A fitted model's guesses for real and hypothetical materials (not calculations)

Crystal, Space group, Theory, Result
GeSc2O4, Pmmm, ML-r2SCAN+rVV10, E_coh (SOC) 6.40 eV per atom
Ag16Ca8Ge7IrO32, P1, ML-r²SCAN, largest atom-resolved magnetic moment 0.50 Bohr magnetons